# Machine-learning estimates for known or invented materials (not calculations)

Formula & Symmetry & Theory & ħω_p [eV] \\
\hline
Y6BiSe3Te2 & C2/m & ML-r2SCAN & 3.36 \\